Estimates for ideal, clean interfaces

Formula; Method; Remark; Ideal work of separation (W_sep) [J/m^2]
Pt₂Si(101)/PbBr₂(001); surrogate r2SCAN+rVV10; this method failed a lab check: work of separation; 0.65
Cmcm ScGe2(010) on Cmc21 BaZnF4(110); surrogate r2SCAN+rVV10; this method failed a lab check: work of separation; 1.47
P63/mmc Ru(0001) on P-4m2 InGaAs2(100) [zincblende (110)]; surrogate r2SCAN+rVV10; this method failed a lab check: work of separation; 2.7
Fd-3m TiW(100) [bcc (100)] on Pm-3m TiTc(110); surrogate r2SCAN+rVV10; -; 4.58
Cr₃Si(110)/NaMgAs(001); surrogate r2SCAN+rVV10; this method failed a lab check: work of separation; 1.27
FeCo(110)/BP(110); surrogate r2SCAN+rVV10; this method failed a lab check: work of separation; 3.27
ZnV₂O₆(001)/Sr₃V₂O₈(0001); surrogate r2SCAN+rVV10; -; 0.76
PdSb₂(110)/BAsO₄(100); surrogate r2SCAN+rVV10; this method failed a lab check: work of separation; 0.57
Nb₅Te₄(110)/HfMo₂(110); surrogate r2SCAN+rVV10; -; 2.41
ZrMo₂O₈(001)/Ag₂SO₄(011); surrogate r2SCAN+rVV10; -; 0.67
Im-3m Nb(110) on Pm-3n Nb3Sn(110); surrogate r2SCAN+rVV10; -; 4.33
Zn(0001)/TiPtGe(110); surrogate r2SCAN+rVV10; this method failed a lab check: work of separation; 2.28